Formula; Functional; Remark; Change in threshold voltage [V]
stack with a mixed oxide of aluminum (50%) and mercury (50%) between amorphous SiO2 and amorphous HfO2; ML-r²SCAN; "a learned potential made the glass; this method failed a lab check; the HfO2 is largely crystalline"; -0.46